Estimates for ideal, clean interfaces

Calculations on Pm-3m MgAg(111)/Fm-3m Pb(111) with ML-r2SCAN+rVV10 yield a work of separation of 1.47 J/m^2.
Calculations on Fm-3m Ir(111)/R-3c AlF3(10-11) with ML-r2SCAN+rVV10 (remark: this method failed a lab check: work of separation) yield a work of separation of 0.57 J/m^2.
With ML-r2SCAN+rVV10, we obtain for the rock salt-structured TaN(110)/Ir(001) interface (remark: this method has passed no lab check, and failed one on pairs that react) a work of separation of 4.78 J/m^2.
Calculations on P-6m2 WN(10-10)/C2/c V2Se9(110) with ML-r2SCAN+rVV10 (remark: this method failed a lab check: work of separation) yield a work of separation of 0.47 J/m^2.
With ML-r2SCAN+rVV10, we obtain for Fm-3m Au(111)/Pnma SrCO3(001) (remark: this method failed a lab check: work of separation) a work of separation of 0.49 J/m^2.
With ML-r2SCAN+rVV10, we obtain for Pm-3m MgPd(110)/Im-3m Cs(110) a work of separation of 0.77 J/m^2.
With ML-r2SCAN+rVV10, we obtain for the NbC(001)/Sr(001) interface (remark: this method has passed no lab check, and failed one on pairs that react) a work of separation of 1.38 J/m^2.
With ML-r2SCAN+rVV10, we obtain for Pm-3m Ti3AlN(110) on C2/m Ga2O3(100) (remark: this method failed a lab check: work of separation) a work of separation of 2.53 J/m^2.
With ML-r2SCAN+rVV10, we obtain for Fm-3m Pb(111) on P21/c Co2Al9(011) a work of separation of 1.62 J/m^2.
Calculations on R-3m Bi2GeTe4(0001)/R-3m MgAl2Se4(0001) with ML-r2SCAN+rVV10 yield a work of separation of 0.19 J/m^2.
Calculations on Pnma SrRuO3(100) on Pm-3m PrHg(110) with ML-r2SCAN+rVV10 yield a work of separation of 3.38 J/m^2.
Calculations on Pnma Ni2Ge(100)/P63/mmc AuSn(0001) with ML-r2SCAN+rVV10 yield a work of separation of 2.3 J/m^2.
With ML-r2SCAN+rVV10, we obtain for P63/mmc Ti(0001)/R-3m Sb(0001) a work of separation of 1.87 J/m^2.
Calculations on I4/mmm WSi2(001) on C2/m NbAs2(001) with ML-r2SCAN+rVV10 yield a work of separation of 3.64 J/m^2.
With ML-r2SCAN+rVV10, we obtain for Pm-3m LuMg(110)/Fm-3m Rb2SnCl6(110) (remark: this method failed a lab check: work of separation) a work of separation of 1.55 J/m^2.
Calculations on C2/m TaSb2(20-1)/Cmcm YSi(111) with ML-r2SCAN+rVV10 yield a work of separation of 1.57 J/m^2.